Estimated by a model fitted to DFT

{"compound": "4H-SiC", "system": "interstitially diffusing S, q = -2", "method": "ML-HSE06", "migration energy [eV]": 1.65}
{"compound": "diamond cubic Si", "space_group": "Fd-3m", "system": "S_Si-Li_i complex", "method": "estimated HSE06", "remark": "shallow levels aren't counted", "+2/+1 level relative to the VBM [eV]": 0.06}
{"compound": "monoclinic HfO2", "system": "Y_Hf-N_i complex", "method": "ML-HSE06", "remark": "shallow levels aren't counted", "ε(0/-1) − E_V [eV]": 2.82}
{"compound": "hexagonal GeO2", "system": "Mg-on-Ge substitution paired with a single Se atom replacing O at nearest-neighbour distance", "method": "ML-predicted HSE06", "energy gain upon Mg_Ge(-2) + Se_O(0) → Mg_Ge–Se_O(-2) [eV]": 0.46}
{"compound": "α-Al2O3", "system": "interstitial N with the Si_Al substitutional defect as its nearest neighbour", "method": "ML-estimated HSE06", "remark": "shallow levels aren't counted", "thermodynamic charge transition level (0/-2) from the valence band [eV]": 6.93}
{"compound": "wurtzite GaN", "system": "Hf-on-Ga substitution adjacent to the Hf-on-Ga substitution", "method": "surrogate HSE06", "E_B (neutral) [eV]": -0.17}
{"compound": "monoclinic ZrO2", "system": "scandium at a zirconium site beside gallium on the oxygen site", "method": "ML-estimated HSE06", "binding energy (positive if they attract) (Ga_O(+1) + Sc_Zr(-1) → Ga_O–Sc_Zr(0)) [eV]": 0.78}
{"compound": "α-quartz SiO2", "system": "Nb_Si-S_O complex", "method": "surrogate HSE06", "binding energy of the pair in charge state -1 [eV]": 0.97}
{"compound": "tetragonal rutile SnO2", "system": "complex of As substituting for Sn and I substituting for O", "method": "ML-predicted HSE06", "binding energy, neutral complex from neutral partners [eV]": 1.34}